Learned estimates of DFT results for known or invented materials (not first-principles results):

Task: estimate the ML-r2SCAN result for the (01-12) facet of Ga9Ni4Ti6V3 (R-3m).
Answer: O adsorption energy (r2SCAN) -2.95 eV

Q: What does ML-r2SCAN+rVV10 give for BHg2Li4O5Rb (P-1)?
A: The conduction-band effective mass is 0.83 mₑ.

Task: estimate the ML-r2SCAN+U+rVV10 result for Cl6FeLiRb2 (P1).
Answer: hole effective mass 4.8 mₑ

Q: What does ML-r2SCAN give for Cr4Ge4Hf3La (Pnma)?
A: The shear modulus G is 72 GPa.

Task: estimate the ML-r2SCAN result for one potassium and one rubidium atom with their lattice sites swapped in BiF6KRb2 (P2_1/c) (charge: 0).
Answer: energy cost of swapping two nearby atoms -0.02 eV

Task: estimate the ML-r2SCAN+U and HSE06 result for ZnCoF5 (P-1).
Answer: clamped-ion dielectric permittivity ε(∞) 2.57

Task: estimate the ML-HSE06 result for a Na antisite on the In site (Na_{In}) in sodium indate (NaInO2) (R-3m) (remark: further charges may be stable).
Answer: (0/-1) defect level above the top of the valence band 0.79 eV

Task: estimate the ML-r2SCAN result for a neutral Au vacancy defect (Vac_{Au}) in Au4Ir3La8Ni (R-3m) (Au-rich).
Answer: formation energy 1.42 eV

Task: estimate the ML-r2SCAN+U+rVV10 result for Mg3Sn3Mo2O12 (P1).
Answer: shear modulus G 75 GPa

Q: What does ML-r2SCAN+rVV10 give for the Pd(100)/monolayer SnSe contact?
A: The ideal work of separation (unrelaxed) is 2.52 J/m^2.

Q: What does ML-HSE06 give for K4O12U3Zn (Im-3m)?
A: The predicted energy gap is 3.88 eV.

Q: What does ML-r2SCAN give for amorphous SiWOx (Si:W = 89:11) (remark: a learned potential made the glass)?
A: The dielectric constant κ (static) is 4.27.